{"formula": "Li5V3O8", "sg": "P1", "xc": "ML-r2SCAN+U", "estimated band gap [eV]": 0.84}
{"formula": "MnCrSe3F", "sg": "P3m1", "xc": "ML-r2SCAN+rVV10", "estimated band gap [eV]": 0.00}
{"formula": "orthorhombic Hf4NBr6", "sg": "Pbam", "xc": "ML-r2SCAN+rVV10", "estimated band gap [eV]": 0.00}
{"formula": "trigonal HfZr3Nb3Bi3As2", "sg": "P-3m1", "xc": "ML-r²SCAN", "estimated band gap [eV]": 0.00}
{"formula": "orthorhombic Zr3Fe2Ge3", "sg": "Cmcm", "xc": "ML-r2SCAN+rVV10", "estimated band gap [eV]": 0.00}
{"formula": "triclinic Sr10Se9S6O5", "sg": "P1", "xc": "ML-r2SCAN+rVV10", "estimated band gap [eV]": 1.50}
{"formula": "tetragonal Y2MgTi3Al5F", "sg": "I4mm", "xc": "ML-r²SCAN", "estimated band gap [eV]": 0.00}
{"formula": "orthorhombic SiYCl", "sg": "Pmmn", "xc": "ML-r2SCAN+U+rVV10", "estimated band gap [eV]": 0.00}